The following values are all machine-learning estimates of the named functional's results, rather than calculations or measurements. Some random noise has been added.

Based on ML-HSE06 hybrid DFT, the capture energy (drop in energy on adding one neutral interstitial to the neutral cluster) for a dopant-vacancy complex of composition GaV in α-germanium with N at an interstitial site attached is estimated at 4.07 eV.
The ML-HSE06 hybrid DFT number for the E_bind (positive if bound) for neutral defects of the complex formed by a vanadium interstitial and a Ni interstitial in rhombohedral perovskite AlLaO₃ is 1.0 eV.
With the ML-r2SCAN meta-GGA functional, the relaxed adhesion energy (work per area to split the interface, minimized over which surface keeps the impurity) for the TiN(001)/tungsten carbide-structured TaN(10$\bar{1}$0) interface with 7.1e14 C atoms per square centimetre (remark: not checked against measurements) works out to about 0.56 J m-2.
The ML-HSE06 hybrid DFT number for the E_bind (neutral defects, positive = bound) of Ru_Ge–Ru_i in zinc-blende SiGe (F-43m, long-range-ordered alloy) is 1.64 eV.
ML-r2SCAN meta-GGA predicts the separation energy per unit area (after relaxation, impurity kept on the side that minimizes the energy) for Pd$_2$Si(11$\bar{2}$1) covered first with F at an areal density of 9.4 nm^-2 and then with Sb(0001) (remark: not checked against measurements) to be 0.1 J m-2.
In the case of the vacancy–Ca complex (V_O–Ca_Zr) in tetragonal ZrSiO4 (I4_1/amd), the binding energy (positive if they attract) (between neutral defects) from ML-HSE06 hybrid DFT is 6.9 eV.
For Cu(111) deposited over C impurities at 5.6e14 cm⁻² on NiGe(011) (remark: not checked against measurements), we find the ML-r2SCAN meta-GGA relaxed interfacial work of separation to be 1.94 J m-2.
Checked the ML-HSE06 hybrid DFT binding energy (positive if they attract) (between neutral defects) for P on Si's site next to interstitial Li in diamond cubic Si (Fd-3m) and got 0.5 eV.
ML-HSE06 hybrid DFT puts the defect-pair binding energy for a pair of adjacent defects in MoSe$_2$ monolayer comprising the vanadium adatom and O at a site normally held by Se (remark: all defects neutral) at 0.9 eV.
The ML-HSE06 hybrid DFT pairing energy for neutral pair from neutral constituents (positive means attraction) for an oxygen–gold defect pair (Oᵢ–Au(Si)) in zincblende SiGe (atomically ordered alloy) is 0.6 eV.
In this work, the E_b for neutral pair from neutral constituents (positive = bound) for the (N_Si + Fe_i) complex in zinc-blende Si0.5Ge0.5 (F-43m, ordered arrangement of the alloy atoms) at the ML-HSE06 hybrid DFT level is 2.20 eV.
In the ML-r2SCAN meta-GGA description of the As_Si substitutional defect at the Pt$_7$Cu (relaxed from COD 9017665)/Si(110) interface (remark: an idealized interface), the interfacial dopant segregation energy is -1.19 eV.
The entry for a layer of Os(0001) on a substrate of Ni$_2$Si(210) with S at 0.79 monolayer coverage sandwiched between them (remark: not checked against measurements) records the ML-r2SCAN meta-GGA relaxed work of adhesion as about 1.3 J m-2.
According to ML-r2SCAN meta-GGA, the segregation energy (minimum dopant energy over interface sites minus its energy within the semiconductor) for the Y$_3$Au$_2$/Si(100) heterointerface hosting P on a host lattice site (remark: an idealized interface) equals about -1.0 eV.
In the case of In(101) deposited over N at a dose of 7.7e14 cm^-2 on corundum-structured Al$_2$O$_3$(0001) (remark: this method failed a lab check: a work of adhesion's change between two substrates), the separation energy per unit area (after relaxation, impurity kept on the side that minimizes the energy) from ML-r2SCAN+rVV10 is 1.6 J m-2.
ML-r2SCAN+rVV10 predicts the relaxed interfacial work of separation for an overlayer of Pt$_3$Sn(111) on TiC(001) with 1.1e15 atoms/cm² of S at the buried interface (remark: this method has passed no lab check, and failed one on pairs that react) to be about 0.77 J m-2.
